These calculated values have been blurred a little, so none is exact

Calculations on Hf on In's site next to Sn on In's site in bixbyite In2O3 [Ia-3] with approximate HSE yield a binding energy (positive if they attract) (Hf_In(+1) + Sn_In(+1) → Hf_In–Sn_In(+2)) of -0.78 eV.

With approximate HSE, we obtain for a defect pair of a S-on-O substitution and a Si-on-Ga substitution in monoclinic gallium oxide (remark: S_O–Si_Ga(+7) may not be converged; the host may rearrange around S_O–Si_Ga(+7); S_O(+4) may not be converged; the host may rearrange around S_O(+4)) a binding energy (positive if they attract) (Fermi level at the host's own trapped hole's level) of -0.91 eV.

With approximate HSE, we obtain for a defect pair of a F-on-O substitution and a N-on-O substitution in m-zirconia a binding energy (positive if they attract) (between neutral defects) of 4.24 eV.

Calculations on a defect pair of a F-on-N substitution and a Fe-on-Ga substitution in wurtzite gallium nitride [P6_3mc] with approximate HSE yield a binding energy (positive if they attract) (Fermi level at the valence band's top) of 0.2 eV.

Calculations on a defect pair of a Ga-on-Si substitution and a Si-on-C antisite in 4H-silicon carbide with approximate HSE (remark: Ga_Si–Si_C can rearrange into a lower defect) yield a binding energy (positive if they attract) (Ga_Si(-1) + Si_C(+1) → Ga_Si–Si_C(0)) of 1.39 eV.

With approximate HSE, we obtain for a defect pair of a Mg-on-Hf substitution and a W-on-Hf substitution in m-hafnium oxide (remark: the host may rearrange around Mg_Hf–W_Hf(+2)) a binding energy (positive if they attract) (Mg_Hf(0) + W_Hf(+2) → Mg_Hf–W_Hf(+2)) of -0.24 eV.

Calculations on a defect pair of an Al-on-Zn substitution and an In-on-Zn substitution in zincite (zinc oxide) with approximate HSE yield a binding energy (positive if they attract) (between neutral defects) of -0.44 eV.